Surrogate-model predictions

| compound | functional | remark | result |
|---|---|---|---|
| Fm-3m SrSe(100) on F-43m CdSe(100) | estimated r²SCAN+rVV10 | - | separation work 0.69 J m⁻² |
| P6_3/mmc Be(0001) grown on R-3m CuInO2(01-12) | estimated r²SCAN+rVV10 | this method failed a lab check: work of separation | separation work 1.68 J m⁻² |
| P6/mmm ZrB2(0001) on P-3m1 Ni2In3(10-10) | estimated r²SCAN+rVV10 | - | separation work 3.52 J m⁻² |
| Ir(001) on V-terminated cubic perovskite-structured SrVO3(001) | estimated r²SCAN+rVV10 | this method has passed no lab check, and failed one on pairs that react | ideal work of separation (W_sep) 2.18 J m⁻² |
| Pm-3m TbHg(100) on P-31c Ti6O(0001) | estimated r²SCAN+rVV10 | - | separation work 3.25 J m⁻² |
| I4/mmm WSi2(001) grown on I-4 ZnIn2Se4(100) | estimated r²SCAN+rVV10 | this method failed a lab check: work of separation | separation work 0.94 J m⁻² |
| P6_3/mcm Zr5Al3C(10-10) grown on R-3m RbLuO2(0001) | estimated r²SCAN+rVV10 | this method failed a lab check: work of separation | separation work 0.44 J m⁻² |
| I4_1md NbP(001) grown on I4_1/a SrZnF4(001) | estimated r²SCAN+rVV10 | this method failed a lab check: work of separation | separation work 1.39 J m⁻² |
| I4/mcm Ta2Si(112) grown on Fd-3m Si(111) | estimated r²SCAN+rVV10 | this method failed a lab check: work of separation | separation work 3.77 J m⁻² |
| P63/mmc Tc(10-11) on I4/mcm CuAl2(110) | estimated r²SCAN+rVV10 | - | separation work 4.32 J m⁻² |
| Fm-3m PtSn2(111) grown on Fd-3m Ge(110) | estimated r²SCAN+rVV10 | this method failed a lab check: work of separation | separation work 1.33 J m⁻² |
| Fm-3m LaBi(100) grown on P6_3/m Nb3S4(11-20) | estimated r²SCAN+rVV10 | - | separation work 0.73 J m⁻² |
| P4/mmm FeNi(101) on P63/mmc BN(0001) | estimated r²SCAN+rVV10 | this method failed a lab check: work of separation | separation work 1.01 J m⁻² |
| P6_3/mmc Ho(10-10) grown on P4/nmm BiOF(001) | estimated r²SCAN+rVV10 | this method failed a lab check: work of separation | separation work 2.82 J m⁻² |
| Pmmn CuTe(001) on Pm-3m SrTiO3(110) | estimated r²SCAN+rVV10 | this method failed a lab check: work of separation | separation work 0.32 J m⁻² |
| Pnma CaH2(100) grown on Fm-3m Rb2SnCl6(100) | estimated r²SCAN+rVV10 | - | separation work 0.25 J m⁻² |